ML estimates for materials that may not exist (not simulated directly).

ML-r2SCAN gives PdFe6V5 in Immm a plasma energy of 3.3 eV. ML-r2SCAN predicts that the (001) surface of SnAlLiO4 in P4_122 has a VBM depth below vacuum of 6.3 eV. an ML model of a dielectric-dependent hybrid + spin-orbit coupling gives the K0.5Ag0.5TaO3/sodium antimonate heterojunction on a (001) LSAT substrate (remark: this method failed a lab check) a CBM of NaSbO3 relative to K0.5Ag0.5TaO3 of -1.0 eV. ML-HSE06 predicts that amorphous As oxynitride with 12% N (remark: a learned potential made the glass) has a predicted band gap Eg including band-tail states of 3.6 eV. ML-r2SCAN with HSE06's shift gives melt-quenched amorphous SiHfOxNy (Si:Hf = 93:7, O:N = 52:48) (remark: a learned potential made the glass; this method failed a lab check) a predicted optical gap E_opt from Tauc extrapolation of 4.4 eV. ML-r2SCAN predicts that the (112) surface of CuAg2SbTe4 in I-42m has a surface energy σ of 0.3 J/m2. ML-LDA predicts that the (10-11) surface of Hg3Rh2Y in P-3m1 has a surface energy σ of 1.1 J/m2. ML-r2SCAN on a learned potential's paths gives Pt vacancy (V(Pt)) diffusion in CuPtPdTi in I-4m2 (path: the easiest) a migration energy of 2.1 eV. ML-r2SCAN+rVV10 with HSE06 band edges gives monolayer SnSe2 on Cu(100) (remark: this method failed a lab check) an n-type barrier height of 0.1 eV. ML-r2SCAN+rVV10 with HSE06 band edges predicts that the P-4m2 AlInP2(001) [zincblende (100)]/P6_3/mmc tungsten disulfide (0001) interface has a VBM of AlInP2 relative to WS2 of 0.5 eV. ML-HSE06 + spin-orbit coupling gives the MgS0.1875Te0.8125/CdSe0.125Te0.875 heterojunction on a (001) CdTe substrate (remark: this method failed a lab check) a CBM of CdSe0.125Te0.875 relative to MgS0.1875Te0.8125 of -1.0 eV. ML-r2SCAN with HSE06's shift predicts that melt-quenched amorphous Ge0.37W0.32Zn0.31O2.01 (remark: a learned potential made the glass; this method failed a lab check) has a predicted optical gap E_opt from Tauc extrapolation of 4.3 eV. ML-r2SCAN+rVV10 predicts that lead(001) bonded to Hf-terminated orthorhombic perovskite-type strontium hafnate (010) (remark: this method failed a lab check) has an ideal work of separation (W_sep) of 0.5 J/m2. ML-r2SCAN+rVV10 gives Ca6B2AsPO6 in P-1 an incompressibility of 71 GPa. ML-r2SCAN+rVV10 predicts that melt-quenched amorphous Sn0.45Ga0.24Zn0.17In0.14O1.64 (remark: a learned potential made the glass) has a Young's modulus of 120 GPa. ML-HSE06 gives BaNiPO in P4/nmm a predicted band gap of 0.0 eV. ML-r2SCAN+rVV10 gives amorphous Si83Ti17 oxynitride with 30% N (remark: a learned potential made the glass) a Young's modulus of 114 GPa. ML-r2SCAN+rVV10 predicts that the (1-10) surface of Mg3P6H18N10O22 in P-1 has a VBM depth below vacuum of 6.6 eV. ML-r2SCAN+rVV10 with HSE06 band edges predicts that the F-43m beryllium selenide (111)A/Cmcm dysprosium chloride (001) interface (remark: 4f levels left out) has a VBM of BeSe relative to DyCl3 of 3.3 eV. ML-HSE06 with spin-orbit coupling where it matters, averaged at 300 K, over all directions gives InMg2CuSe4 in Pmn2_1 (carriers: holes) an average effective mass of holes with the HSE06 hybrid functional of 1.5 m_0. ML-r2SCAN+rVV10 gives Pm-3m CsHgF3(110) on a F-43m cadmium selenide (110) substrate (remark: this method failed a lab check) a separation work of 0.9 J/m2. ML-r2SCAN predicts that Zn3Al on amorphous Al2O3 (remark: a learned potential made the glass) has a rigid work of separation of 1.1 J/m2. ML-r2SCAN+rVV10 predicts that melt-quenched amorphous YAlBOxNy (Y:Al:B = 76:15:9, O:N = 59:41) (remark: a learned potential made the glass) has an energy of formation of -2.8 eV per atom. ML-r2SCAN predicts that an amorphous SiO2–HfO2 dielectric stack whose Rb–Sr–O interlayer contains 3.6×10¹⁴ cations per square centimetre (50% Rb and 50% Sr) (remark: a learned potential made the glass; this method failed a lab check; the HfO2 is largely crystalline) has a threshold voltage shift ΔVth of -1.77 V.